ML estimates for materials that may not exist (not simulated directly)

[ML-r²SCAN+rVV10] Cs2CuSe2Te2V [Fdd2, #43]: predicted band gap = 0.85 eV
[ML-r²SCAN+rVV10 with HSE06 band edges] R-3c Cr2O3(0001)/I4_1/a BaMoO4(101): valence offset (film less substrate) = 2.09 eV
[ML-r²SCAN+rVV10 with HSE06 band edges] R-3m Ba3V2O8(0001) on P4/nmm BaHI(001): valence offset (film less substrate) = 0.46 eV
[ML-r²SCAN] O12Sc3YZr3(10-10) [R3, #146]: surface energy = 1.43 J/m2
[ML-r²SCAN] SrAsF5 [P21/c] (remark: without LO-TO splitting): top optical phonon = 592 cm-1
[ML-r²SCAN] B2As [Pmm2]: bulk modulus = 121 GPa
[an ML model of a dielectric-dependent hybrid+SOC] KNbO3/Sr0.5Pb0.5Hf0.25Ti0.75O3, strained to NdScO3 (001) (remark: this method failed a lab check): hole barrier from the first layer into the second = -0.69 eV
[ML-r²SCAN+rVV10 with HSE06 band edges] Fm-3m MgS(100)/P4_32_12 ZnP2(001): valence offset (film less substrate) = -1.19 eV